Neural-network predictions for known or invented materials.

When Pm-3m LaMg(100) on F-43m AlP(110) is calculated with ML-r²SCAN+rVV10 with HSE06 band edges (remark: this method failed a lab check), the ΦBn is 0.6 eV.
We ran ML-DFT-r2SCAN on FGa in P63/mmc and found that its bulk modulus B0 is 33 GPa.
We ran ML-r²SCAN+rVV10 with HSE06 band edges on FePd (001) (P4/mmm) on SmSF (001) (P4/nmm) (remark: this method failed a lab check; 4f levels left out) and found that its ΦBn is -0.2 eV.
When amorphous Al47Ta40La8Sc5 oxynitride with 40% N is calculated with ML-DFT-r2SCAN (remark: a learned potential made the glass), the formation energy is -2.3 eV/atom.